# Predictions of a model fitted to DFT for real and hypothetical materials

When the (110) surface plane of Sc3MgAg2 (space group No. 123) is calculated with ML-r2SCAN, the mean in-plane tensile surface stress is 0.8 N/m.

We ran ML-r2SCAN+rVV10 on ZrBi2 (space group No. 140) and found that its 550 nm reflectance is 57 %.

We ran ML-r2SCAN on Sc4Ni2PdIn (space group R-3m) and found that its L* value is 69.

We ran ML-r2SCAN shifted to the HSE06 gap on potassium scandium double molybdate (space group No. 60) and found that its estimated E_onset − Eg is 0.13 eV.